A fitted model's guesses for possibly hypothetical materials (not simulated directly)

| formula | case | functional | remark | trap depth E_c − E_t (+/0) [eV] |
|---|---|---|---|---|
| y-YDS | Zr_{Y} center | ML-HSE06 | further charges may be stable | 1.67 |